# Predictions of a model fitted to DFT for real and hypothetical materials

compound  space group  method  remark  net spin moment [μB/atom]
Tb2TlIn3Si9  Pm-3m  ML-r²SCAN  4f moments left out  0.00
LiTlBr4  I4mm  ML-r2SCAN+rVV10  -  0.00
C24H24Cl2CuB8O10  P-1  ML-r2SCAN+rVV10  -  0.01
Ga6Sr  P4/mmm, No. 123  ML-r²SCAN  -  0.00